# A fitted model's guesses

Sr₂Au₄ZnGa₃ (I4̄, #82) by ML-DFT (r2SCAN) -> energy of formation including the spin-orbit interaction -0.60 eV atom⁻¹
Ac₇Nb₃O₁₅ (P1, #1) by ML-DFT (r2SCAN) -> longitudinal acoustic velocity 4.74 km/s
CuCoSc₂ (I4/mmm, #139) by ML-DFT (r2SCAN) -> Pugh ratio (K/G) 1.82
CsRb₂Au₃As₂ (R3̄m, #166) by ML-r²SCAN+rVV10 shifted to the HSE06 gap -> double refraction at long wavelengths 0.129